ScGeNbO$_{6}$ (P-31m); ML-r2SCAN; hole mass 2.63 m_e